These calculated values have been blurred a little, so none is exact

According to approximate HSE06, phosphorus on the silicon site neighboring chlorine on the carbon site in 4H-SiC in P6_3mc, hexagonal (remark: Cl_C–P_Si(+4) may not be converged) has a (+3/+4) level relative to the valence band maximum of -0.13 eV.

At the approximate HSE06 level, As on N's site next to C on N's site in wurtzite GaN in P63mc shows a (+1/+2) level relative to the valence band maximum of 0.33 eV.

According to approximate HSE06, an aluminum-site vacancy neighboring silicon on the aluminum site in theta-Al2O3 (remark: the host may rearrange around Si_Al–v_Al(+2); the host may rearrange around Si_Al–v_Al(+1)) has a (+1/+2) level relative to the valence band maximum of 0.18 eV.

At the approximate HSE06 level, an interstitial copper atom neighboring carbon on the oxygen site in baddeleyite-type HfO2 (remark: the host may rearrange around C_O–Cu_i(-3); a level of C_O–Cu_i may be missing) shows a (-3/-1) level relative to the valence band maximum of 5.24 eV.

According to approximate HSE06, yttrium on the zirconium site neighboring nitrogen on the oxygen site in ZrHfO4 in Pc, monoclinic (chemically ordered alloy) has a (+2/+3) level relative to the valence band maximum of 1.52 eV.